These calculated values have been blurred a little, so none is exact

When diffusing C interstitials [-2] in CaF2 (Fm-3m) (fluorite-type, unpaired electrons: 2) is calculated with approximate r2SCAN (remark: In r2SCAN a form with the displaced host atom further from the guest, or the host further rearranged, lies up to 0.3 eV below the lowest compact form), the hopping barrier for long-range diffusion (within the (1 1 1) plane) is 0.97 eV.